Surrogate-model predictions

zircon-type HfSiO4, Zn_Hf substitution beside Sn in place of one Si atom
functional: ML-estimated HSE06
pair binding energy (Sn_Si(0) + Zn_Hf(+1) → Sn_Si–Zn_Hf(+1)): 0.66 eV

ZB GaAs, Mo on Ga's site next to interstitial Ni
functional: estimated HSE06
binding energy in the neutral charge state: 0.32 eV

β-Ga2O3 [C2/m], Te_O-H_i pair
functional: ML-estimated HSE06
binding energy at E_F = the host's own trapped hole's level: -0.9 eV

diamond cubic Si [Fd-3m], Bi on Si's site next to interstitial Cl
functional: ML-HSE06
binding energy with the Fermi level at mid-gap: -0.37 eV

rhombohedral LaAlO3, Mg_Al-Ni_La complex
functional: ML-predicted HSE06
pair binding energy for a Fermi level at the valence band's top: 0.5 eV

α-quartz SiO2 [P3221], As on O's site next to P on Si's site
functional: ML-predicted HSE06
binding energy at E_F = the conduction band's bottom: 0.9 eV

beta-Si3N4 [P63/m], complex of beryllium in place of one silicon atom and a magnesium atom occupying a silicon site
functional: estimated HSE06
binding energy (positive if they attract) (Be_Si(-1) + Mg_Si(-2) → Be_Si–Mg_Si(-3)): -0.57 eV

HfZrO4 [Pc], W on the Zr sublattice with the Be_Hf substitutional defect as its nearest neighbour, an ordered alloy
functional: ML-HSE06
fixed-charge binding energy for Be_Hf(-2) + W_Zr(-2) → Be_Hf–W_Zr(-4): -0.23 eV